Calculated results with some random noise added

4H-SiC in P63mc, nearest-neighbour pair of an empty Si lattice site and B occupying one Si site; approximate HSE06 (remark: B_Si–v_Si can rearrange into a lower defect); -1/-2 ionization level above the VBM 1.72 eV
wurtzite AlN in P63mc, B occupying one Al site with one B atom in place of a host Al atom as its nearest neighbour; approximate HSE06; +1/0 level relative to the VBM 1.55 eV
HfO2 in Pca21, nearest-neighbor pair of a Ta_Hf substitution and nitrogen in place of one oxygen atom; approximate HSE06; +3/+2 ionization level above the VBM 1.01 eV
monoclinic ZrO2, nearest-neighbour pair of Si on the Zr sublattice and substitutional Si on the Zr site; approximate HSE06 (remark: some electrons of Si_Zr–Si_Zr(-2) may be the host's own); ε(0/-2) above the valence band maximum 5.01 eV